{"formula": "CaTe5", "sg": "#65", "xc": "ML-r2SCAN+rVV10", "spectral reflectance R(λ) at 650 nm [%]": 74}
{"formula": "Ta3FeCo2OsPt2", "sg": "#82", "xc": "ML-r2SCAN meta-GGA", "spectral reflectance R(λ) at 650 nm [%]": 55}
{"formula": "LaMg2Ga6", "sg": "#71", "xc": "ML-r2SCAN meta-GGA", "spectral reflectance R(λ) at 650 nm [%]": 61}
{"formula": "Y5Mg11Al13Au", "sg": "#229", "xc": "ML-r2SCAN meta-GGA", "spectral reflectance R(λ) at 650 nm [%]": 67}
{"formula": "PdNi3Ag2", "sg": "P-3m1", "xc": "ML-r2SCAN meta-GGA", "spectral reflectance R(λ) at 650 nm [%]": 67}
{"formula": "PrZn2Ga2", "sg": "#139", "xc": "ML-r2SCAN meta-GGA", "spectral reflectance R(λ) at 650 nm [%]": 56}
{"formula": "TlAg4P3", "sg": "#123", "xc": "ML-r2SCAN meta-GGA", "spectral reflectance R(λ) at 650 nm [%]": 38}
{"formula": "TiCoRh6", "sg": "#123", "xc": "ML-r2SCAN meta-GGA", "spectral reflectance R(λ) at 650 nm [%]": 71}